ML estimates (not first-principles results):

We ran ML-r2SCAN+rVV10 with HSE06 band edges on PbSe (100) on top of VS4 (11-1) and found that its valence offset (film less substrate) is 0.96 eV.